Predictions of a model fitted to DFT (not calculations).

1. Ca3Bi2O6 (space group I4/mmm): ML-DFT-r2SCAN electron Frohlich coupling 2.3